Estimated by a model fitted to DFT

When a rutile-type IrO2(101)/trigonal CaMg2N2(10-11) junction is calculated with surrogate r2SCAN+rVV10 (remark: this method failed a lab check: work of separation), the W_sep is 2.2 J/m2.